Estimates for ideal, clean interfaces

compound; functional; remark; work of separation [J m-2]
film of TaRu(101) on Rh(111); ML-estimated r²SCAN+rVV10; -; 5.86
I-4 Ni3P(110) on R-3m Bi(01-12); ML-estimated r²SCAN+rVV10; -; 1.46
film of BP(110) on C-type Pr2O3(110); ML-estimated r²SCAN+rVV10; -; 1.18
film of NiSi(011) on Mo(100); ML-estimated r²SCAN+rVV10; -; 4.54
film of ScPdSb(100) on InAs(110); ML-estimated r²SCAN+rVV10; -; 1.13
film of LaCd(110) on Ag2SO4(011); ML-estimated r²SCAN+rVV10; this method failed a lab check: work of separation; 2.64
P-62m Pd2Ge(11-21) on P-421c Pd4S(110); ML-estimated r²SCAN+rVV10; -; 3.09
film of Rh(100) on PrN(100); ML-estimated r²SCAN+rVV10; this method failed a lab check: work of separation; 3.03
film of LaP(100) on BaAl2Te4(100); ML-estimated r²SCAN+rVV10; -; 0.31
Cmc21 Sr2Nb2O7(010) on R-3m KErS2(10-14); ML-estimated r²SCAN+rVV10; -; 0.75
film of Pd(111) on Ti(0001); ML-estimated r²SCAN+rVV10; -; 5.71
film of SiTe2(01-11) on HgIn(01-12); ML-estimated r²SCAN+rVV10; -; 0.57